Machine-learning estimates, not calculations

[surrogate HSE06] monoclinic HfO2 in P21/c, vacancy on the O sublattice adjacent to N occupying one O site (remark: shallow levels aren't counted): transition level above valence band (0/-1) = 4.38 eV